ML estimates for real and hypothetical materials.

Within ML-r²SCAN with HSE06 band edges, Al vacancy in AgLaAl4S8 in Fddd (in the growth that favours it most) (remark: further charges may be stable) is found to have a formation energy (EF = Eg/2) of 1.5 eV.
N on O's site in Gd2GeO5 in Cmc21 (in the growth that favours it most) was studied in ML-r²SCAN with HSE06 band edges (remark: further charges may be stable), where its formation energy (EF = Eg/2) equals 2.3 eV.
Within ML-r²SCAN with HSE06 band edges, an interstitial Li atom (Li_i) in tetragonal Zn5SeS4 in I-4m2 (in the growth that favours it most) (remark: further charges may be stable) is found to have a formation energy (EF = Eg/2) of 0.4 eV.
O-site F (F_O) in cubic MgCd3O4 in P-43m (in the growth that favours it most) was studied in ML-r²SCAN with HSE06 band edges (remark: further charges may be stable), where its formation energy (EF = Eg/2) equals -0.9 eV.
Within ML-r²SCAN with HSE06 band edges, Ca-site Zr (Zr_Ca) in tetragonal Cs4Ca3F10 in I4/mmm (in the growth that favours it most) (remark: further charges may be stable) is found to have a formation energy (EF = Eg/2) of -2.5 eV.
Zn-site Mn (Mn_Zn) in orthorhombic SrZn2O3 in Pmn2_1 was studied in an ML model of the study of a defect (r²SCAN, against HSE06's band edges) (remark: further charges may be stable), where its defect formation energy for a midgap Fermi level, minimized over the allowed atomic chemical potentials equals -0.1 eV.
Within ML-r²SCAN with HSE06 band edges, interstitial O in ScRhO3 in R-3 (in the growth that favours it most) (remark: further charges may be stable) is found to have a formation energy (EF = Eg/2) of 2.3 eV.
The Se vacancy (V_Se) in monoclinic Ag2BeGeTe3Se in Cm (in the growth that favours it most) was studied in ML-r²SCAN+rVV10 with HSE06 band edges (remark: further charges may be stable), where its formation energy (EF = Eg/2) equals 1.4 eV.